* Zn₂PtHf (#225): ML-DFT (r2SCAN) binding energy per atom relative to free atoms (SOC included) 4.1 eV per atom
* Y₅CaNa₃O₁₀ (#2): ML-r2SCAN shifted to the HSE06 gap zero-frequency electronic birefringence Δn(0) 0.026
* GaSnPd (#216): ML-DFT (r2SCAN) imaginary part of the dielectric function at 633 nm 23
* LuCu₃O₈Se₂F (#59): ML-DFT (r2SCAN) elastic stiffness constant C33 148 GPa
* Y4InN (Cmcm): ML-DFT (r2SCAN) intensity reflection coefficient at 550 nm 46 %
* KErZnTe3 (Cmcm), at 300 K: ML-r2SCAN+rVV10 ω at 90% κph accumulation 85 cm^-1
* FeNa₃F₆ (#225): ML-hybrid DFT (HSE06) index of refraction (n) 1.39
* CaRh2P2 (P3221): ML-DFT (r2SCAN) max. thickness-mode k² 1.5 %
* MgLi₄SO₆ (#5): ML-hybrid DFT (HSE06) estimated minimum direct band gap 6.3 eV
* ZrSiSe(001)/V₃Si(110) stack: ML-r2SCAN+rVV10 contact potential difference Φ(ZrSiSe) − Φ(V₃Si) 1.1 eV
* CaRuP₂O₈ (#12): ML-DFT (r2SCAN) elastic stiffness constant C11 145 GPa
* Cd(0001) on Si-ended V3Si(111) (A15 structure): ML-r2SCAN+rVV10 (remark: this method failed a lab check) wetting angle θ 0 deg